Estimates for ideal, clean interfaces

With ML-predicted r2SCAN+rVV10, we obtain for Ti5Se4(110) on top of Cr3C(010) an ideal work of separation (W_sep) of 2.88 J/m².

Calculations on CuGaS2(110) on top of HfO2(010) [Pbca] with ML-predicted r2SCAN+rVV10 yield an ideal work of separation (W_sep) of 1.31 J/m².

With ML-predicted r2SCAN+rVV10, we obtain for Pm-3m ScRh3(110) on F-43m ErNiSb(110) (remark: this method failed a lab check: work of separation) an ideal work of separation (W_sep) of 3.3 J/m².

Calculations on Im-3m Li(110) on P6/mmm NbB2(10-11) with ML-predicted r2SCAN+rVV10 yield an ideal work of separation (W_sep) of 2.21 J/m².

Calculations on MgSe(100) on top of cubic LaAlO3(100) with ML-predicted r2SCAN+rVV10 yield an ideal work of separation (W_sep) of 0.96 J/m².

With ML-predicted r2SCAN+rVV10, we obtain for I41/amd ScPO4(100) on R-3m YOF(0001) an ideal work of separation (W_sep) of 0.61 J/m².

Calculations on Pb(111) on top of Ti5Si3(0001) with ML-predicted r2SCAN+rVV10 yield an ideal work of separation (W_sep) of 2.01 J/m².

Calculations on PdSi(111) on top of Bi(01-12) with ML-predicted r2SCAN+rVV10 yield an ideal work of separation (W_sep) of 1.31 J/m².

Calculations on cubic ZrO2(111) on top of BaI2(001) with ML-predicted r2SCAN+rVV10 yield an ideal work of separation (W_sep) of 0.38 J/m².

Calculations on P4/nmm Ta2Se(001) on I4/mmm Ba4As2O(001) with ML-predicted r2SCAN+rVV10 (remark: this method failed a lab check: work of separation) yield an ideal work of separation (W_sep) of 0.45 J/m².

With ML-predicted r2SCAN+rVV10, we obtain for TiAl3(101) on top of SnTe(111) (remark: this method failed a lab check: work of separation) an ideal work of separation (W_sep) of 1.51 J/m².

Calculations on BaH2(001) on top of YNiBi(100) with ML-predicted r2SCAN+rVV10 yield an ideal work of separation (W_sep) of 1.24 J/m².

Calculations on ErMg(100) on top of Nb5Si3(110) with ML-predicted r2SCAN+rVV10 yield an ideal work of separation (W_sep) of 3.14 J/m².

With ML-predicted r2SCAN+rVV10, we obtain for ZrRu(100) on top of cubic TaN(100) an ideal work of separation (W_sep) of 5.2 J/m².

Calculations on LuS(100) on top of Cu3VS4(100) with ML-predicted r2SCAN+rVV10 (remark: this method failed a lab check: work of separation) yield an ideal work of separation (W_sep) of 1.42 J/m².

Calculations on CrO2(101) on top of PdSi(011) with ML-predicted r2SCAN+rVV10 yield an ideal work of separation (W_sep) of 2.3 J/m².

With ML-predicted r2SCAN+rVV10, we obtain for Fm-3m Co(111) on Pbcn MgNb2O6(100) (remark: this method failed a lab check: work of separation) an ideal work of separation (W_sep) of 0.7 J/m².

Calculations on IrO2(101) on top of SrNbO3(010) with ML-predicted r2SCAN+rVV10 yield an ideal work of separation (W_sep) of 3.13 J/m².

With ML-predicted r2SCAN+rVV10, we obtain for AgMg(110) on NiGe(210) (MnP structure) (remark: this method has passed no lab check, and failed one on pairs that react) a separation work of 2.09 J/m².

Calculations on P63/mmc Os(0001) on P-3m1 CaI2(0001) with ML-predicted r2SCAN+rVV10 (remark: this method failed a lab check: work of separation) yield an ideal work of separation (W_sep) of 0.39 J/m².

With ML-predicted r2SCAN+rVV10, we obtain for ZnSnSb2(110) on top of Cu2O(110) an ideal work of separation (W_sep) of 1.42 J/m².

Calculations on Pd(111) on top of CuS(0001) with ML-predicted r2SCAN+rVV10 yield an ideal work of separation (W_sep) of 1.99 J/m².

With ML-predicted r2SCAN+rVV10, we obtain for Ti(0001) on top of ferroelectric orthorhombic ZrO2(100) (remark: this method failed a lab check: work of separation) an ideal work of separation (W_sep) of 3.19 J/m².

With ML-predicted r2SCAN+rVV10, we obtain for Fm-3m NiSi2(111) on R-3m Al4C3(0001) (remark: this method failed a lab check: work of separation) an ideal work of separation (W_sep) of 0.98 J/m².